Machine-learning estimates, not calculations

{"compound": "4H-SiC", "system": "substitutional antimony on the silicon sublattice paired with a C_i interstitial", "method": "estimated HSE06", "remark": "shallow levels aren't counted", "energy of the 0/-1 transition above the valence band top [eV]": 2.18}
{"compound": "θ-Al2O3", "system": "Be atom at an interstitial site next to an extra, interstitial H atom", "method": "estimated HSE06", "remark": "shallow levels aren't counted", "transition level above valence band (+3/+1) [eV]": 2.75}